Task: estimate the ML-hybrid DFT (HSE06) result for K₂CaTa₂V₂O₁₂ in Pna2₁, orthorhombic.
Answer: predicted electronic band gap Eg with SOC included 4.15 eV

Q: What does ML-r2SCAN+U give for MgFe2TiO6 in R3?
A: The predicted electronic band gap Eg with SOC included is 2.70 eV.

Q: What does ML-DFT (r2SCAN) give for YIrAl₁₁ in R-3m, rhombohedral?
A: The highest spin moment in any atom-centred sphere is 0.33 μB.

Task: estimate the ML-DFT (r2SCAN) result for Mn3TiRh12 in P4/mmm.
Answer: spin polarisation of the current -1 %

Q: What does ML-r2SCAN+rVV10 and r2SCAN give for C17H11LaO11 in P-1?
A: The frequency of the strongest IR mode is 2632 cm^-1.

Q: What does ML-r2SCAN+rVV10 give for C₂₀H₂₈AuSe₆ in P4/mmm, tetragonal?
A: The lowest bare plasma energy over all polarisations is 0.10 eV.

Q: What does ML-r2SCAN shifted to the HSE06 gap+SOC give for FrPbSb in R3m, rhombohedral?
A: The optical constant n at 589 nm is 3.59.

Task: estimate the ML-r2SCAN+rVV10 result for In₂₄Hg₃RuO₁₆ in Pmm2, orthorhombic.
Answer: average acoustic velocity 1.91 km/s

Q: What does ML-DFT (r2SCAN) give for Yb2Pa2O7 in Amm2?
A: The N(EF) is 0.82 per eV per atom.

Q: What does ML-DFT (r2SCAN) give for CaCoIn₆ in P4/mmm, tetragonal?
A: The transverse elastic wave velocity vt is 1.87 km/s.

Q: What does ML-DFT (r2SCAN) give for Ta2NbO7Cl in Cmmm?
A: The predicted smallest direct gap is 2.50 eV.

Task: estimate the ML-r2SCAN+U shifted to the HSE06 gap result for SrPb₆O₁₂ in C2/m, monoclinic.
Answer: Δn(589 nm) 0.25